These calculated values have been blurred a little, so none is exact.

Checked the approximate hybrid DFT (HSE06) metastable transition level below conduction band (+1/0) for the Mg–N complex (Mg_Zn–N_O) in B4 zinc oxide and got 2.23 eV.
The approximate hybrid DFT (HSE06) number for the segregation energy (from the interior of GaN) of substitutional Sb on the N site at the AlN/GaN(0001) interface (incorporated dose: 2.85x10^14 at/cm2) is -0.03 eV.
The approximate hybrid DFT (HSE06) binding energy (positive if they attract) (Ta_W(-1) + v_W(0) → Ta_W–v_W(-1)) for Ta on W's site next to a vacancy of W in 2H-WS2 (P63/mmc) is about 0.23 eV.
[approximate r2SCAN+rVV10 with HSE06 band edges] The conduction offset (film less substrate) for the SnO2(100) (P4_2/mnm)/Ca2Sn(100) (Pnma) heterointerface is about -0.25 eV.
Result for a film of PtSe2(0001) (P-3m1) on TiSi(001) (Pnma), approximate r2SCAN+rVV10 level, work of separation: about 1.14 J/m².
Checked the approximate hybrid DFT (HSE06) valence band offset (InAs less GaSb) for the interface of InAs grown on (001) GaSb and got about -0.34 eV.
In the case of migration of the Au interstitial in zircon-type ZrSiO4 (I4_1/amd, charge state -1), the migration barrier (along [0 0 1]) from approximate DFT (r2SCAN) is about 0.17 eV.
Applied to Li as an interstitial at the interface of Ge on Si(110) (0.8×10¹⁴ per cm²), approximate DFT (r2SCAN) gives the segregation energy (from the interior of Ge) as 0.01 eV.
Going by approximate r2SCAN+rVV10 with HSE06 band edges, the hole barrier from the lower sheet into the upper for Mo0.25W0.75Te2 on PtS2 (remark: this method failed a lab check: barrier for holes) should be about -1.96 eV.
The transition level below conduction band (-1/-2) obtained with approximate hybrid DFT (HSE06) for substitutional Mg in diamond (carbon) is about 2.4 eV.
In approximate hybrid DFT (HSE06), the energy relative to the main interface site (in place of P, in the fourth atomic layer of InP) associated with substitutional Te on the As or P site at the In0.5Al0.5As/InP(001) heterointerface (incorporated dose: 1.43x10^14 at/cm2) is about -0.02 eV.
Within the approximate DFT (r2SCAN) approximation, the lowest energy found relative to the nearest pair (charge 0, 3.98 Å apart) for the P–Re complex (P_S–Re_Mo) in 2H-molybdenum disulphide (P6_3/mmc) takes the value 0.25 eV.
